Estimated by a model fitted to DFT

At the ML-estimated r²SCAN+rVV10 level, Re(0001) grown on TiB₂(0001) shows a work of separation of 5.9 J/m².
According to ML-estimated r²SCAN+rVV10, Pb(111) grown on Nb₂Se(100) has a work of separation of 1.31 J/m².